Estimates, from a fitted model

Actually the ML-estimated bandgap of Sb0.1P1.9O3 is 3.12 eV.